Estimated by a model fitted to DFT

Calculations on a film of ScPt3(111) on Co2MnGe(110) with ML-predicted r²SCAN+rVV10 yield a work of separation of 3.87 J/m².